Surrogate-model predictions

* Li (110) on an Al2SiO5 (101) substrate: estimated r2SCAN+rVV10 (remark: this method failed a lab check: a work of adhesion's change between two substrates) ideal work of separation 1.59 J/m²
* film of Nb3S4 (10-10) on SnO2 (110): estimated r2SCAN+rVV10 (remark: this method failed a lab check: work of separation) ideal work of separation 1.59 J/m²
* film of NbIr (110) on SrTiO3 (100): estimated r2SCAN+rVV10 (remark: this method failed a lab check: work of separation) ideal work of separation 2.98 J/m²
* P-6m2 NbN(10-12) on I41/amd CaCrO4(101): estimated r2SCAN+rVV10 (remark: this method failed a lab check: work of separation) ideal work of separation 3.46 J/m²